Estimated by a model fitted to DFT

Calculations on rhombohedral B6P(01-12)/1:2 ordered perovskite Ba3MgNb2O9(0001) with estimated r2SCAN+rVV10 yield a work of separation of 1.7 J m-2.
With estimated r2SCAN+rVV10, we obtain for Fm-3m Ir(111) on I41/a BaWO4(101) (remark: this method failed a lab check: work of separation) a work of separation of 0.7 J m-2.